Surrogate-model predictions

When Ta$_{i}$ diffusion in GaP (F$\bar{4}$3m, #216) (zinc-blende, q = +3) is calculated with ML-r2SCAN, the migration barrier is 1.87 eV.
We ran ML-estimated HSE06 on Cd on In's site next to W on In's site in zinc-blende InP (F-43m) and found that its pairing energy (positive = bound) for (Cd$_{In}$–W$_{In}$)$^{••}$ from Cd$_{In}$′ + W$_{In}^{•••}$ is 0.83 eV.
When a selenium-for-oxygen substitution complexed with an yttrium-for-aluminum substitution in alpha-Al$_{2}$O$_{3}$ (R$\bar{3}$c, #167) is calculated with surrogate HSE06 (remark: shallow levels aren't counted), the (3+/4+) level's depth below the conduction band minimum is 7.81 eV.
When a molybdenum-for-gallium substitution complexed with a nitrogen-for-oxygen substitution in monoclinic Ga$_{2}$O$_{3}$ is calculated with ML-predicted HSE06 (remark: shallow levels aren't counted), the (+/2+) level relative to the valence band maximum is 2.23 eV.
When a phosphorus-for-silicon substitution complexed with a rhenium-for-silicon substitution in beta-Si$_{3}$N$_{4}$ (P6$_{3}$/m, #176) is calculated with ML-predicted HSE06, the pairing energy (positive = bound) for neutral pair from neutral constituents is 1.73 eV.
When Mg on Hf's site next to Mo on Hf's site in HfO2 (Pca21) is calculated with surrogate HSE06, the pairing energy (positive = bound) for (Mg$_{Hf}$–Mo$_{Hf}$)′′′′ from Mg$_{Hf}$′′ + Mo$_{Hf}$′′ is -0.47 eV.
When a cadmium-for-gallium substitution complexed with a silicon-for-nitrogen substitution in wurtzite GaN (P6$_{3}$mc, #186) is calculated with estimated HSE06, the pairing energy (positive = bound) for (Cd$_{Ga}$–Si$_{N}$)$^{••••}$ from Cd$_{Ga}^{•}$ + Si$_{N}^{•••}$ is 4.73 eV.
We ran ML-HSE06 on As on Al's site next to Zn on Al's site in wurtzite AlN (P63mc) and found that its pairing energy (positive = bound) for (As$_{Al}$–Zn$_{Al}$)′ from As$_{Al}^{×}$ + Zn$_{Al}$′ is 0.18 eV.
When an yttrium-for-lanthanum substitution complexed with a copper interstitial defect in hexagonal La$_{2}$O$_{3}$ (P$\bar{3}$m1, #164) is calculated with estimated HSE06, the pairing energy (positive = bound) for neutral pair from neutral constituents is 0.23 eV.
We ran surrogate HSE06 on a bismuth-for-carbon substitution complexed with a selenium-for-silicon substitution in 3C-SiC (F$\bar{4}$3m, #216) and found that its pairing energy (positive = bound) for neutral pair from neutral constituents is 1.19 eV.
When Ge on C's site next to Na on C's site in C (Fd-3m) is calculated with estimated HSE06, the pairing energy (positive = bound) for (Ge$_{C}$–Na$_{C}$)$^{×}$ from Ge$_{C}^{×}$ + Na$_{C}^{×}$ is 2.53 eV.
We ran surrogate HSE06 on a chlorine-for-oxygen substitution complexed with a hafnium-for-titanium substitution in anatase TiO$_{2}$ (I4$_{1}$/amd, #141) and found that its pairing energy (positive = bound) for n-type limit, E$_{F}$ = E$_{c}$ is -0.21 eV.
When a beryllium-for-lanthanum substitution complexed with a beryllium-for-lanthanum substitution in rhombohedral perovskite LaAlO$_{3}$ is calculated with ML-estimated HSE06, the pairing energy (positive = bound) for n-type limit, E$_{F}$ = E$_{c}$ is 0.03 eV.
When interstitial F next to interstitial Ni in diamond cubic Si (Fd-3m) is calculated with surrogate HSE06 (remark: shallow levels aren't counted), the (-/+) level relative to the valence band maximum is 0.73 eV.
When Au$_{i}$ diffusion in Ge (Fd$\bar{3}$m, #227) (diamond-cubic, q = +1) is calculated with estimated HSE06, the migration barrier is 0.16 eV.
We ran estimated HSE06 on a silicon-for-copper substitution complexed with a titanium-for-copper substitution in cuprite (Cu$_{2}$O) (remark: shallow levels aren't counted) and found that its (0/+) level relative to the valence band maximum is 1.22 eV.